* Ti5Ta4W2 [P-1]: ML-r2SCAN shear modulus 55 GPa
* Na2ScTlS3 [C2/c]: ML-r2SCAN shear modulus 17.6 GPa
* Cr₆LaLu₂N₉ [R3̄]: ML-HSE06 shear modulus 138 GPa
* Cu₁₀K₁₀Te₂Se₃S₅ [P4̄2m]: ML-r2SCAN+rVV10 shear modulus 15.0 GPa
* Nb₄MnMgO₁₂ [Cmmm]: ML-r2SCAN+U shear modulus 85 GPa
* AlHgCa [Imm2]: ML-r2SCAN shear modulus 37.2 GPa
* Y₆Ge₂AsS₃ [C2/m]: ML-r2SCAN shear modulus 55 GPa
* TaZr₄MgC₄ [C222₁]: ML-r2SCAN shear modulus 98 GPa